1. non-crystalline Sb0.62P0.1S0.28: ML-r2SCAN+rVV10 (remark: a learned potential made the glass) formation energy per atom -0.01 eV atom⁻¹